Surrogate-model predictions for real and hypothetical materials

Calculations on a-(Al2O3)0.481(MgO)0.519 with ML-DFT (r2SCAN) (remark: a learned potential made the glass) yield a per-atom formation energy of -3.03 eV per atom.
Calculations on a-(SiO2)0.811(Y2O3)0.111(MgO)0.078 with ML-DFT (r2SCAN) (remark: a learned potential made the glass) yield a per-atom formation energy of -3.09 eV per atom.
With ML-DFT (r2SCAN), we obtain for a-(SiO2)0.889(La2O3)0.044(Al2O3)0.039(Sc2O3)0.028 (remark: a learned potential made the glass) a per-atom formation energy of -3.03 eV per atom.
With ML-r²SCAN+D3, we obtain for a-Ga13Ge5Te58S24 (at.%) (remark: a learned potential made the glass) a per-atom formation energy of -0.16 eV per atom.
Calculations on amorphous Si64Mg36 oxide with ML-DFT (r2SCAN) (remark: a learned potential made the glass) yield a per-atom formation energy of -2.91 eV per atom.
With ML-DFT (r2SCAN), we obtain for a-La0.55Si0.45O1.07N0.437 (remark: a learned potential made the glass) a per-atom formation energy of -2.80 eV per atom.
With ML-DFT (r2SCAN), we obtain for a-(Al2O3)0.6(Ta2O5)0.35(Y2O3)0.05 (remark: a learned potential made the glass) a per-atom formation energy of -3.08 eV per atom.
Calculations on a-(MgO)0.674(Al2O3)0.143(GeO2)0.183 with ML-DFT (r2SCAN) (remark: a learned potential made the glass) yield a per-atom formation energy of -2.77 eV per atom.
With ML-r²SCAN+D3, we obtain for a-Ge26Se74 (at.%) (remark: a learned potential made the glass) a per-atom formation energy of -0.13 eV per atom.
With ML-DFT (r2SCAN), we obtain for a-(TiO2)0.795(Sc2O3)0.108(Ta2O5)0.096 (remark: a learned potential made the glass) a per-atom formation energy of -2.85 eV per atom.
With ML-r²SCAN+D3, we obtain for a-Ge41As59 (at.%) (remark: a learned potential made the glass) a per-atom formation energy of -0.05 eV per atom.
Calculations on a-(SiO2)0.765(Y2O3)0.136(Ta2O5)0.099 with ML-DFT (r2SCAN) (remark: a learned potential made the glass) yield a per-atom formation energy of -3.10 eV per atom.
Calculations on a-As75Se25 (at.%) with ML-r²SCAN+D3 (remark: a learned potential made the glass) yield a per-atom formation energy of 0.06 eV per atom.
With ML-r²SCAN+D3, we obtain for a-Ge47Sb11Te9Se33 (at.%) (remark: a learned potential made the glass) a per-atom formation energy of -0.04 eV per atom.
Calculations on a-As27Te9S64 (at.%) with ML-r²SCAN+D3 (remark: a learned potential made the glass) yield a per-atom formation energy of 0.01 eV per atom.
With ML-DFT (r2SCAN), we obtain for a-Si0.83Mg0.12Y0.05O0.947N0.605 (remark: a learned potential made the glass) a per-atom formation energy of -2.14 eV per atom.